## RbYS2 (0001) [R-3m] on top of TiO2 (100) [P42/mnm]
ML-r²SCAN+rVV10 with HSE06 band edges results
valence offset (film less substrate): 2.7 eV

## SnSe (100) [Pnma] on top of ZrO2 (111) [Fm-3m]
ML-r²SCAN+rVV10 with HSE06 band edges results
valence offset (film less substrate): 3.3 eV

## CdAs2 (100) [I4122] on top of MnO2 (101) [P42/mnm]
ML-r²SCAN+rVV10 with HSE06 band edges results
valence offset (film less substrate): 1.2 eV

## Pca21 ZrO2(210) on P63/mmc BN(0001)
ML-r²SCAN+rVV10 with HSE06 band edges results
valence offset (film less substrate): -0.8 eV

## CsPbBr3 (100) [Pm-3m] on top of GeO2 (10-10) [P3121], coincidence cell 3
ML-r²SCAN+rVV10 with HSE06 band edges results
valence offset (film less substrate): 4.0 eV

## CaCl2 (010) [Pnnm] on top of CaCrO4 (110) [I41/amd]
ML-r²SCAN+rVV10 with HSE06 band edges results
valence offset (film less substrate): 0.9 eV

## SrF2 (111) [Fm-3m] on top of AlSb (111)A [F-43m], coincidence cell 2
ML-r²SCAN+rVV10 with HSE06 band edges results
valence offset (film less substrate): -6.3 eV

## KPrTe2 (10-14) [R-3m] on top of CuGaS2 (101) [I-42d]
ML-r²SCAN+rVV10 with HSE06 band edges results
remark: 4f levels left out
valence offset (film less substrate): 0.3 eV

## F-43m SiGe(110) on I-42m Ag2ZnSnS4(001)
ML-r²SCAN+rVV10 with HSE06 band edges results
valence offset (film less substrate): 0.5 eV

## Na2O (111) [Fm-3m] on top of RuP2 (101) [Pnnm]
ML-r²SCAN+rVV10 with HSE06 band edges results
valence offset (film less substrate): -0.6 eV

## SrBi2O4 (100) [C2/m] on top of CuAlTe2 (001) [I-42d]
ML-r²SCAN+rVV10 with HSE06 band edges results
valence offset (film less substrate): 0.0 eV

## OsAs2 (001) [Pnnm] on top of LaBO3 (011) [Pnma]
ML-r²SCAN+rVV10 with HSE06 band edges results
valence offset (film less substrate): 3.0 eV

## Nd2S3 (101) [Pnma] on top of ZnTe (110) [F-43m]
ML-r²SCAN+rVV10 with HSE06 band edges results
remark: 4f levels left out
valence offset (film less substrate): -0.7 eV

## SrTe (100) [Fm-3m] on top of DyCl3 (001) [Cmcm]
ML-r²SCAN+rVV10 with HSE06 band edges results
remark: 4f levels left out
valence offset (film less substrate): 4.0 eV

## ScTaO4 (010) [P2/c] on top of InSb (110) [F-43m]
ML-r²SCAN+rVV10 with HSE06 band edges results
valence offset (film less substrate): -3.5 eV

## F-43m InP(111)B on P21/c LaVO4(010)
ML-r²SCAN+rVV10 with HSE06 band edges results
valence offset (film less substrate): 3.6 eV